Values estimated by a neural network for possibly hypothetical materials

MgZn3Ga2Te3Se4 in I-42d was studied in ML-r2SCAN and r2SCAN+rVV10, where its ion-clamped dielectric constant equals 7.01. MgCN in Pnma was studied in ML-r²SCAN, where its electronic dielectric permittivity εel (r2SCAN meta-GGA) equals 3.77. Within ML-HSE06, on the structure from r2SCAN+rVV10, Bi2Si4O11 in C2/c is found to have an optical dielectric constant ε∞ calculated with HSE06 of 3.14. SrSi(PO4)2 in C2/c was studied in ML-HSE06, where its ion-clamped dielectric constant equals 2.64. TbInSiO5 in Imma was studied in ML-r²SCAN, where its ion-clamped dielectric constant equals 3.51. Within ML-r2SCAN and r2SCAN+rVV10, H5C7N2O3 in P-1 is found to have an ion-clamped dielectric constant of 3.32. Within ML-HSE06, B4Si2O7S3 in I41/amd is found to have an ion-clamped dielectric constant of 2.80. KRuO3 in R-3 was studied in ML-r²SCAN, where its electronic dielectric permittivity εel (r2SCAN meta-GGA) equals 6.34. sodium antimonide in Fm-3m was studied in ML-HSE06, where its ion-clamped dielectric constant equals 7.93. Within ML-HSE06, C15H12AuNO2 in P-1 is found to have an ion-clamped dielectric constant of 3.16. BaSb4O7 in P-3m1 was studied in ML-r²SCAN, where its electronic dielectric permittivity εel (r2SCAN meta-GGA) equals 4.21. Within ML-r²SCAN, CdAg2F8 in I422 is found to have an ion-clamped dielectric constant of 3.03. Within ML-r2SCAN+U and HSE06, Sn2GeO6 in P321 is found to have an ion-clamped dielectric constant of 3.97. NiSeS4 in C2/m was studied in ML-r²SCAN, where its ion-clamped dielectric constant equals 16.4. Within ML-r2SCANh, Rb7Cu7Te2Se12S2 in P4mm is found to have an ion-clamped dielectric constant of 5.54. K3Mg2Be2Se9 in Cm was studied in ML-r²SCAN, where its ion-clamped dielectric constant equals 4.99. Within ML-r²SCAN, lithium stannate in Cmc21 is found to have an ion-clamped dielectric constant of 3.20. NaSr2TcO6 in I4/m was studied in ML-r²SCAN, where its electronic dielectric permittivity εel (r2SCAN meta-GGA) equals 4.84. Within ML-r2SCAN and PBEsol, strontium disulfide in P21/c is found to have an ion-clamped dielectric constant of 5.48. manganese(III) phosphate in C2/c was studied in ML-r2SCAN+U and HSE06, where its ion-clamped dielectric constant equals 3.70. MnCo3Te3H8N6O2 in C2/m was studied in ML-HSE06, where its ion-clamped dielectric constant equals 5.24. Within ML-r2SCAN and r2SCAN+rVV10, ScC4N2H4Cl3 in C2/c is found to have an ion-clamped dielectric constant of 3.04. Within ML-r2SCAN+rVV10 and HSE06, CsGdSiS4 in P212121 is found to have an ion-clamped dielectric constant of 4.24. Within ML-r²SCAN, AgNS4 in P-1 is found to have an electronic dielectric permittivity εel (r2SCAN meta-GGA) of 6.43. Within ML-r²SCAN, SrGeAsP in I212121 is found to have an ion-clamped dielectric constant of 9.5. Within ML-r²SCAN, Ag2CdSiTe3S in Cm is found to have an electronic dielectric permittivity εel (r2SCAN meta-GGA) of 8.4. Within ML-r²SCAN, CaAlAsF2 in P3m1 is found to have an ion-clamped dielectric constant of 4.71. Within ML-r²SCAN, C13H9N3O in R3m is found to have an ion-clamped dielectric constant of 3.08. Within ML-r2SCANh, SbTe4AsO11 in P21/c is found to have an ion-clamped dielectric constant of 4.17. Within ML-r2SCAN and r2SCAN+rVV10, Zn2SnTe4 in I-42m is found to have an ion-clamped dielectric constant of 9.3. Within ML-r²SCAN, barium dimolybdate in Cc is found to have an ion-clamped dielectric constant of 4.08. Within ML-r²SCAN, ZnMoO4 in Cmcm is found to have an ion-clamped dielectric constant of 3.81.